Calculated results with some random noise added

- ordered Hf$_{0.5}$Zr$_{0.5}$O$_{2}$ in Pc, complex of an oxygen-site vacancy and an oxygen-site vacancy (V$_{\mathrm{O}}$–V$_{\mathrm{O}}$), chemically ordered alloy: approximate HSE06 charge-state transition level (+4/+2) referenced to the VBM 4.4 eV